Machine-learning estimates for real and hypothetical materials (not calculations).

We ran ML-r2SCAN and r2SCAN+rVV10 on monoclinic Ag₂₃Br₆CuI₂S₈ (Cm, No. 8) and found that its static dielectric constant is 13. When the monoclinic C₃NbV₅(100) surface (C2/m, No. 12) is calculated with ML-r2SCAN, the adsorption energy of O by r2SCAN is -3.1 eV.